Surrogate-model predictions

1. Pm-3m TiTc(110) on Fm-3m Cu(110): ML-r²SCAN+rVV10 work of separation (WoS) 3.85 J/m²
2. P3221 SiO2(10-10) on Pnma SrCaSi(001): ML-r²SCAN+rVV10 work of separation (WoS) 2.51 J/m²
3. Nb₅Te₄(100) grown on TaSe₃(10-2): ML-r²SCAN+rVV10 work of separation (WoS) 0.38 J/m²
4. W₂B(101) grown on SrGa₄(103): ML-r²SCAN+rVV10 work of separation (WoS) 3.14 J/m²
5. Cu₂SnS₃(010) grown on NaLuS₂(10-14): ML-r²SCAN+rVV10 work of separation (WoS) 0.78 J/m²
6. IrO₂(101)/Cd(0001) interface: ML-r²SCAN+rVV10 (remark: this method has passed no lab check, and failed one on pairs that react) interfacial cleavage energy 1.7 J/m²
7. monoclinic MoO₂(100) grown on MgPd(110): ML-r²SCAN+rVV10 work of separation (WoS) 1.53 J/m²
8. Cr₅B₃(001) grown on CaTiO₃(010): ML-r²SCAN+rVV10 (remark: this method failed a lab check: work of separation) work of separation (WoS) 3.9 J/m²
9. PtSb(10-10) grown on CuAu(110): ML-r²SCAN+rVV10 work of separation (WoS) 1.7 J/m²
10. P63/mmc Hf(0001) on Cmce CoGe2(110): ML-r²SCAN+rVV10 work of separation (WoS) 4.37 J/m²
11. TaSe₃(001) grown on W₂C(010): ML-r²SCAN+rVV10 work of separation (WoS) 2.22 J/m²
12. Zr(10-10) grown on LaCu₂(0001): ML-r²SCAN+rVV10 work of separation (WoS) 3.28 J/m²